Output of a DFT surrogate for known or invented materials

La2Pd2Ga in C2/c by ML-r²SCAN → unscreened plasma energy of free electrons 2.56 eV
Ca3Rh2As7 in Cmmm by ML-r²SCAN → unscreened plasma energy of free electrons 3.61 eV
Y6Pd6P17 in I-43m by ML-r²SCAN → unscreened plasma energy of free electrons 1.81 eV
Zn-Ga-Gd compound Zn$_{4}$Ga$_{7}$Gd in P-3m1 by ML-r²SCAN → unscreened plasma energy of free electrons 6.34 eV
Cd-Zn-Ga compound Cd$_{2}$ZnGa in P4/mmm by ML-r²SCAN → unscreened plasma energy of free electrons 9.89 eV
Fe-Ni-Ca compound Fe$_{2}$NiCa in F-43m by ML-r²SCAN → unscreened plasma energy of free electrons 4.28 eV
BaSeGe in P3m1 by ML-r²SCAN → unscreened plasma energy of free electrons 1.90 eV
La4InCu4Si2Sn in P-6m2 by ML-r²SCAN → unscreened plasma energy of free electrons 2.44 eV